# Values estimated by a neural network for real and hypothetical materials

## Ag3CdI3 (C2/m)
ML-r²SCAN+rVV10, quasi-harmonic to first order results
mean linear thermal expansion at 300 K by r2SCAN: 26 10⁻⁶/K

## Pa-3 RuS2(100) on P42/nmc ZrO2(100)
ML-r²SCAN+rVV10 with HSE06 band edges results
valence offset (film less substrate): 1.5 eV

## In2MgSe3 (Pmma)
ML-r²SCAN+rVV10 results
formation energy: -0.9 eV/atom

## Cs4Cu2HgO4 (C2/m), absolute temperature 300 K
ML-r²SCAN+U results
isotopically pure lattice thermal conductivity: 0.6 W/(m K)